Estimates for ideal, clean interfaces

We ran ML-r2SCAN+rVV10 on NaN₃(011̄2)/BaWO₄(101) and found that its separation work is 0.3 J m-2. We ran ML-r2SCAN+rVV10 on Rh(001) on V-ended V3Si(111) (A15 structure) (remark: this method has passed no lab check, and failed one on pairs that react) and found that its ideal work of separation (W_sep) is 5.7 J m-2. When TaN(112̄0) [P6̄m2]/Cr₃C(001) is calculated with ML-r2SCAN+rVV10, the separation work is 5.2 J m-2. When Cu₆Sn₅(001)/CaZn₂P₂(0001) is calculated with ML-r2SCAN+rVV10 (remark: this method failed a lab check: work of separation), the separation work is 1.1 J m-2. When Cr₅B₃(001)/BaHI(001) is calculated with ML-r2SCAN+rVV10 (remark: this method failed a lab check: work of separation), the separation work is 0.9 J m-2. When MgCu₂(100)/PtTe(0001) is calculated with ML-r2SCAN+rVV10, the separation work is 1.4 J m-2. When SrNb₄O₆(001)/ZnSiAs₂(101) is calculated with ML-r2SCAN+rVV10 (remark: this method failed a lab check: work of separation), the separation work is 0.9 J m-2. We ran ML-r2SCAN+rVV10 on Pd(100)/PtF₄(100) (remark: this method failed a lab check: work of separation) and found that its separation work is 1.4 J m-2. When Al(100)/ScPd₃(110) is calculated with ML-r2SCAN+rVV10, the separation work is 4.2 J m-2. We ran ML-r2SCAN+rVV10 on Tl(101̄0)/HfSi₂(010) and found that its separation work is 1.8 J m-2. When cubic C(111)/BaMg₂P₂(101̄1) is calculated with ML-r2SCAN+rVV10, the separation work is 1.2 J m-2. When Zn(0001)/CoSi₂(111) is calculated with ML-r2SCAN+rVV10, the separation work is 1.8 J m-2. When Cr(100)/YbPd(111) is calculated with ML-r2SCAN+rVV10, the separation work is 2.7 J m-2. We ran ML-r2SCAN+rVV10 on Ru(0001)/K(110) and found that its separation work is 1.2 J m-2. When AgScSe₂(101̄2)/KAgO(101) is calculated with ML-r2SCAN+rVV10, the separation work is 0.4 J m-2. We ran ML-r2SCAN+rVV10 on ScSe(100)/PdAs₂(100) and found that its separation work is 1.8 J m-2. We ran ML-r2SCAN+rVV10 on Fm-3m Cu(100) on Pca21 ZrO2(110) (remark: this method failed a lab check: work of separation) and found that its separation work is 1.5 J m-2. We ran ML-r2SCAN+rVV10 on a film of Ti(0001) on PtCoO₂(011̄2) (remark: this method has passed no lab check, and failed one on pairs that react) and found that its ideal work of separation (W_sep) is 5.2 J m-2. When Nb₃Au(100)/GdTaO₄(001) is calculated with ML-r2SCAN+rVV10 (remark: this method failed a lab check: work of separation), the separation work is 2.5 J m-2. We ran ML-r2SCAN+rVV10 on a film of Hf(0001) on CoSi₂(111) (remark: this method has passed no lab check, and failed one on pairs that react) and found that its ideal work of separation (W_sep) is 4.2 J m-2. We ran ML-r2SCAN+rVV10 on ScCl₃(0001)/Si(111) and found that its separation work is 0.3 J m-2. When TiIr₃(100)/Ga₂AsP(100) [zincblende (110)] is calculated with ML-r2SCAN+rVV10 (remark: this method failed a lab check: work of separation), the separation work is 3.3 J m-2. When ZrMo₂(100)/B₆O(011̄2) is calculated with ML-r2SCAN+rVV10 (remark: this method failed a lab check: work of separation), the separation work is 4.4 J m-2. We ran ML-r2SCAN+rVV10 on Ni₃S₂(101̄1)/ZrW₂(111) and found that its separation work is 3.8 J m-2.